Rough figures, taken from calculations and perturbed at random

Formula, Case, Theory, Remark, Binding energy (energy released on pairing) for (In_Hf–Y_Hf)⁰ from In_Hf⁰ + Y_Hf⁰ [eV]
monoclinic hafnium oxide, pair made of hafnium-site yttrium and hafnium-site indium, approximate HSE06, the host may rearrange around In_Hf–Y_Hf(0), 0.66